Estimated by a model fitted to DFT

ML-predicted r2SCAN+rVV10 run on bcc V (110)/cubic KMgF3 (100) interface (remark: this method failed a lab check: work of separation) finished: work of interfacial separation = 0.63 J m⁻²
ML-predicted r2SCAN+rVV10 run on tetragonal ZnGeAs2 (100)/perovskite KMgH3 (100) interface finished: work of interfacial separation = 0.9 J m⁻²
ML-predicted r2SCAN+rVV10 run on orthorhombic VB (010)/antiperovskite Ti3AlN (110) interface finished: work of interfacial separation = 5.43 J m⁻²
ML-predicted r2SCAN+rVV10 run on rock-salt ThP (100)/rock-salt TbAs (100) interface finished: work of interfacial separation = 1.81 J m⁻²
ML-predicted r2SCAN+rVV10 run on L12 VIr3 (111)/hexagonal Ta2GaC (0001) interface finished: work of interfacial separation = 6.07 J m⁻²
ML-predicted r2SCAN+rVV10 run on tetragonal ZnF2 (100)/cubic SrTiO3 (110) interface finished: work of interfacial separation = 2 J m⁻²
ML-predicted r2SCAN+rVV10 run on B2 TiRe (110)/orthorhombic LaFeO3 (100) interface (remark: this method failed a lab check: work of separation) finished: work of interfacial separation = 2.92 J m⁻²
ML-predicted r2SCAN+rVV10 run on P63/mcm Ti5Si3(10-10) on P-6m2 WC(10-10) finished: work of interfacial separation = 5.14 J m⁻²
ML-predicted r2SCAN+rVV10 run on orthorhombic YGe3 (001)/rock-salt MgO (100) interface (remark: this method failed a lab check: work of separation) finished: work of interfacial separation = 0.72 J m⁻²
ML-predicted r2SCAN+rVV10 run on L12 ThRh3 (111)/cubic YPd3 (111) interface finished: work of interfacial separation = 3.73 J m⁻²
ML-predicted r2SCAN+rVV10 run on cubic Co2MnGa (110)/cubic Nb3Al2C (110) interface finished: work of interfacial separation = 3.87 J m⁻²
ML-predicted r2SCAN+rVV10 run on P4/nmm HfSiS(001) on Fm-3m Ag(110) finished: work of interfacial separation = 0.88 J m⁻²
ML-predicted r2SCAN+rVV10 run on Pnma SrGd2O4(001) on P-6m2 InSe(0001) finished: work of interfacial separation = 0.35 J m⁻²
ML-predicted r2SCAN+rVV10 run on orthorhombic ScGe (001)/hexagonal MoC (10-10) interface finished: work of interfacial separation = 3.09 J m⁻²
ML-predicted r2SCAN+rVV10 run on cubic Co2MnSi (111)/orthorhombic TlF3 (101) interface (remark: this method failed a lab check: work of separation) finished: work of interfacial separation = 3.9 J m⁻²
ML-predicted r2SCAN+rVV10 run on hexagonal Ti (10-11)/tetragonal AgAlSe2 (110) interface (remark: this method failed a lab check: work of separation) finished: work of interfacial separation = 2.61 J m⁻²